Estimates, from a fitted model

# ML-estimated volume per atom [Å³]; ML-estimated compression modulus [GPa]
MnRe2O6: 10.9 210
Si5Ir4: 14.3 220
Mg0.05Ga1.95O3 (magnesium gallium oxide) (space group C2/m): 10.4 180
ZnH2Mo2O8: 12.9 41
intermetallic Mg9Sn31: 26 44
ZrHg0.95Pt0.05N2 (zirconium mercury platinum nitride): 14.4 140
Sr3Zn5In2O11 (strontium zinc indium oxide): 13.2 120
intermetallic PrHfBi: 27 73
Li2S5O16: 13.1 19
Li3Sb2 (lithium antimonide): 21 29
Nb3Br7S7: 25 21
NbBr2O: 23 29
Sr2Cr2TeH2F10: 13.8 49
Nd10In9S27 (neodymium indium sulfide): 22 76
Al2GaPPbO8: 13.5 80
AgH5B2S: 11.3 18